{"compound": "Ca2Mg2Ti8Cu15Au", "space_group": "Pmma", "method": "ML-r2SCAN", "estimated VBM–CBM gap [eV]": 0.00}
{"compound": "Ho3Sr2Te6", "space_group": "C2/m, no. 12", "method": "ML-r²SCAN+rVV10", "remark": "4f levels left out", "estimated VBM–CBM gap [eV]": 0.00}